Machine-learning estimates, not calculations

With ML-estimated r2SCAN+rVV10, we obtain for a F-43m InP(100)/I-4 ZnAl2Te4(100) stack a work of separation of 1.26 J m-2.
With ML-estimated r2SCAN+rVV10, we obtain for F-43m GaN(100) on P-4m2 InGaSb2(001) [zincblende (100)] a work of separation of 2.73 J m-2.
With ML-estimated r2SCAN+rVV10, we obtain for I4/mmm Pt2Si(101) on C2/m Ni3Sn4(001) a work of separation of 2.22 J m-2.
With ML-estimated r2SCAN+rVV10, we obtain for a C2/m CuAl(001)/Fm-3m AgCl(100) stack (remark: this method failed a lab check: work of separation) a work of separation of 1.54 J m-2.
With ML-estimated r2SCAN+rVV10, we obtain for Fm-3m NbC(100) on R-3m BaGeF6(01-12) (remark: this method failed a lab check: work of separation) a work of separation of 0.8 J m-2.
With ML-estimated r2SCAN+rVV10, we obtain for a Pm-3m PbTiO3(110)/Pm-3m ScF3(100) stack a work of separation of 1.42 J m-2.
With ML-estimated r2SCAN+rVV10, we obtain for an Im-3m Mo(110)/Fm-3m LiCl(100) stack (remark: this method failed a lab check: work of separation) a work of separation of 0.45 J m-2.
With ML-estimated r2SCAN+rVV10, we obtain for P63/m Nb3S4(10-10) on Pmc21 ScAlN2(010) [wurtzite (10-10)] (remark: this method failed a lab check: work of separation) a work of separation of 2.31 J m-2.
Calculations on Pm-3m BaSnO3(110) on Cmcm NaAlF4(010) with ML-estimated r2SCAN+rVV10 yield a work of separation of 0.45 J m-2.
Calculations on a Pt3Sn(111)/ZnO(11−20) stack with ML-estimated r2SCAN+rVV10 (remark: this method failed a lab check: a work of adhesion's change between two substrates) yield a work of separation of 1.5 J m-2.
Calculations on a Cmcm CaAg(010)/F-43m GaAs(111)B stack with ML-estimated r2SCAN+rVV10 (remark: this method failed a lab check: work of separation) yield a work of separation of 1.69 J m-2.
Calculations on a P63/mmc Tc(0001)/P63/mmc NiSb(10-11) stack with ML-estimated r2SCAN+rVV10 yield a work of separation of 3.12 J m-2.
Calculations on a Pmmn Cu3Sn(021)/Fm-3m NdTe(100) stack with ML-estimated r2SCAN+rVV10 yield a work of separation of 1.35 J m-2.
Calculations on a R-3m KErS2(10-11)/P-3m1 MgI2(0001) stack with ML-estimated r2SCAN+rVV10 yield a work of separation of 0.17 J m-2.
Calculations on a P4/nmm ZrSiSe(001)/R-3m RbLuS2(10-14) stack with ML-estimated r2SCAN+rVV10 (remark: this method failed a lab check: work of separation) yield a work of separation of 0.36 J m-2.
Calculations on a Fd-3m NdPt2(110)/I4/mmm TiAl3(001) stack with ML-estimated r2SCAN+rVV10 yield a work of separation of 3.71 J m-2.
Calculations on P4/mmm CoPt(001) on Fm-3m Li3Sb(111) with ML-estimated r2SCAN+rVV10 (remark: this method failed a lab check: work of separation) yield a work of separation of 2.17 J m-2.
Calculations on a Fm-3m Cu(110)/Pnma Sr3SiO(001) stack with ML-estimated r2SCAN+rVV10 (remark: this method failed a lab check: work of separation) yield a work of separation of 1.52 J m-2.
Calculations on a Nb(110)/YSi(010) stack with ML-estimated r2SCAN+rVV10 (remark: this method has passed no lab check, and failed one on pairs that react) yield a work of separation of 2.35 J m-2.
With ML-estimated r2SCAN+rVV10, we obtain for a Mo(110)/BiOCl(001) stack (remark: this method failed a lab check: a work of adhesion's change between two substrates) a work of separation of 0.77 J m-2.
Calculations on a Fm-3m YSe(100)/Fm-3m NbN(100) stack with ML-estimated r2SCAN+rVV10 yield a work of separation of 1.09 J m-2.
Calculations on Im-3m W(110) on Fm-3m ZrO2(111) with ML-estimated r2SCAN+rVV10 (remark: this method failed a lab check: work of separation) yield a work of separation of 1.77 J m-2.
With ML-estimated r2SCAN+rVV10, we obtain for a P63/mmc Ti3Al(0001)/P-62m Pd2Si(0001) stack a work of separation of 3.8 J m-2.
With ML-estimated r2SCAN+rVV10, we obtain for a P-6m2 WN(10-10)/Fd-3m ZnGa2O4(100) stack (remark: this method failed a lab check: work of separation) a work of separation of 1.86 J m-2.